Learned estimates of DFT results for materials that may not exist.

| Compound | Space group | Case | Theory | Remark | (+1/0) thermodynamic transition level below the conduction band edge [eV] |
|---|---|---|---|---|---|
| magnesium cadmium selenide (Mg₄CdSe₅) | I-4m2, #119 | Seᵢ defect | ML-HSE06 | further charges may be stable | 2.49 |
| CsTlVS3 | P-1 | interstitial H | ML-r²SCAN with HSE06 band edges | further charges may be stable | 1.29 |
| Be3Hg5Ge6Sb12P8 | I-4 | Ti on Sb's site | ML-HSE06 | further charges may be stable | 0.50 |
| ScAsO₄ | I4₁/amd, #141 | Cl_O defect | ML-r²SCAN with HSE06 band edges | further charges may be stable | 2.19 |
| copper cadmium tin telluride (Cu₂CdSnTe₄) | I-42m, #121 | Cd_Cu defect | ML-r²SCAN+rVV10 with HSE06 band edges | further charges may be stable | 0.01 |
| gallium aluminum phosphide (GaAlP₂) | P-4m2, #115 | P_Al defect | ML-HSE06 | further charges may be stable | 0.81 |
| ThSe2 | R-3m | Nb on Th's site | ML-r²SCAN+rVV10 with HSE06 band edges | further charges may be stable | 1.36 |
| Mg₄Te₃S | Pmn2₁, #31 | Ag_Mg defect | ML-HSE06 | further charges may be stable | 3.07 |